Rough figures, taken from calculations and perturbed at random

| formula | case | theory | remark | result |
|---|---|---|---|---|
| 4H-SiC | nearest-neighbour pair of substitutional Ti on the Si site and the H_i defect | approximate HSE06 | - | binding energy when E_F lies at mid-gap 0.9 eV |
| CuAu-type InGaAs2 | In vacancy, an ordered alloy | approximate HSE06 | v_In can rearrange into a lower defect; at or just beyond a band edge in HSE06 | thermodynamic charge transition level (-2/-3) from the valence band 0.95 eV |